Estimates, from a fitted model

Columns: ML-estimated compression modulus [GPa]; ML-estimated ΔH_f [eV/atom]; ML-estimated total thermal conductivity [W/(m K)]; ML-estimated Debye temperature Θ_D [K]; ML-estimated highest optical mode frequency [cm⁻¹]
ZrAg4P12 = 75 -0.25 1.95 360 494
CaLi₂SO₅ = 66 -2.49 2.21 530 1184
Rb(OsSb₃)₄ = 98 -0.16 2.33 250 231
Mg₀.₉₈S₀.₈Se₀.₂ = 71 -1.71 3.57 480 321
Ga2Te2S = 38.5 -0.66 1.76 220 366
BaSe₀.₈S₀.₂ = 42.4 -2.35 3.25 210 168
Ca₀.₂₇La₀.₇₃MnO₃ = 155 -2.89 5.0 490 639
Pd₁₅Si₄ = 176 -0.52 31.6 280 357
Ba3Sb2 = 29.4 -1.19 0.95 160 132
Mg₂₁P₂₅ = 61 -0.64 2.96 460 423
Ca₀.₇Mg₀.₃O = 121 -3.22 11.6 680 483
LiGaAl3H13 = 18.9 -0.06 3.93 460 2086
Nb₀.₉₆Ta₀.₀₄C₀.₉₆₄ = 302 -0.73 56 770 585
Ga₁₃N₂ = 68 -0.07 7.5 290 533
LuTeO₃ = 87 -2.47 2.15 280 715
CoCrSnNi = 160 -0.10 16.8 310 241
Ni₃V₂S₈ = 41.1 -0.71 2.67 310 459
C₀.₉₉B₀.₀₁ = 425 -0.02 1305 2100 1385
Ru₂N = 307 0.14 22.2 410 592
Ca₅Ge₅W₂ = 65 -0.50 1.74 290 286
calcium selenite (CaSeO₃) = 61 -2.12 2.17 380 806
CaRu₂O₄ = 190 -1.74 5.6 460 658
Nd₂SbGaO₇ = 182 -2.87 2.44 490 765
cubic AgMnSb [F4̄3m] = 54 -0.07 1.78 190 176